Machine-learning estimates, not calculations

| formula | functional | remark | work of separation W_sep [J/m^2] |
|---|---|---|---|
| P213 CoSi(110) on I4/mcm Ta5Si3(101) | ML-r2SCAN+rVV10 | - | 3.88 |
| P63/mmc TaS2(0001) on top of Pnnm FeP2(001) | ML-r2SCAN+rVV10 | this method failed a lab check: work of separation | 1.5 |
| Pm-3m RuAl(100) on top of P63/mmc AlTi4N3(0001) | ML-r2SCAN+rVV10 | - | 6.07 |
| P6/mmm CoSn(0001) on C2/m ZnV2O6(10-1) | ML-r2SCAN+rVV10 | this method failed a lab check: work of separation | 1.25 |
| Fm-3m Pt(110) on top of I4/mcm CoSn2(101) | ML-r2SCAN+rVV10 | - | 3.47 |
| P-3m1 Nd2O2S(0001) on top of Fm-3m HgF2(100) | ML-r2SCAN+rVV10 | - | 1.4 |
| I41/a SrWO4(001) on top of P21/c LaTaO4(100) | ML-r2SCAN+rVV10 | - | 0.77 |
| La(001)/BaO-terminated BaSnO3(001) (cubic perovskite structure) | ML-r2SCAN+rVV10 | this method failed a lab check: a work of adhesion's change between two substrates | 1.31 |
| Fm-3m Pd(111) on top of P4/mmm K2PtCl4(001) | ML-r2SCAN+rVV10 | this method failed a lab check: work of separation | 0.28 |
| Pm-3m MgAu(100) on top of Fd-3m Si(111) | ML-r2SCAN+rVV10 | this method failed a lab check: work of separation | 2.42 |
| I4/mmm TiGa3(101) on top of I4/mcm Mo5Ge3(101) | ML-r2SCAN+rVV10 | - | 3.87 |
| I41/amd WB(001) on top of R-3m CaGa2As2(11-20) | ML-r2SCAN+rVV10 | this method failed a lab check: work of separation | 1.77 |
| Pmn21 Ag3PSe4(010) on top of R-3m KYS2(0001) | ML-r2SCAN+rVV10 | - | 0.38 |
| Immm CsS(011) on P63/mmc BaAgSb(0001) | ML-r2SCAN+rVV10 | - | 0.61 |
| Pm-3n Cr3Si(110) on top of I-42d AgAlTe2(110) | ML-r2SCAN+rVV10 | this method failed a lab check: work of separation | 3.03 |
| Im-3m Mo(111) on top of Fd-3m HfMo2(111) | ML-r2SCAN+rVV10 | - | 5.31 |
| P42/mnm TaO2(101) on top of P63/mmc Co(0001) | ML-r2SCAN+rVV10 | - | 2.8 |
| Pm-3n Nb3Ge(111) on top of R-3 BaSnF6(11-20) | ML-r2SCAN+rVV10 | this method failed a lab check: work of separation | 1.33 |
| P6/mmm YCu5(10-10) on top of R3m NiS(10-11) | ML-r2SCAN+rVV10 | - | 3.02 |
| P63/mmc Mo2GaC(10-12) on top of P21/m V2O5(001) | ML-r2SCAN+rVV10 | this method failed a lab check: work of separation | 1.73 |
| Fm-3m Rh(111) on top of Pnma LaFeO3(110) | ML-r2SCAN+rVV10 | this method failed a lab check: work of separation | 1.41 |
| P63/mmc Dy(10-11) on top of P42/mnm MoO2(100) | ML-r2SCAN+rVV10 | - | 4.14 |
| C2/m Pt3Si(11-1) on top of Cmcm YGe3(010) | ML-r2SCAN+rVV10 | - | 3.24 |
| R-3m Pt2Te3(0001) on P6222 NbGe2(10-11) | ML-r2SCAN+rVV10 | - | 1 |